formula & space group & case & method & remark & formation energy with Fermi level at valence band top (charge +1) [eV] \\
\hline
In3Al3SiS8 & P222 & interstitial H, in the growth that favours it most & ML-r2SCAN with HSE06 band edges & further charges may be stable & 0.58 \\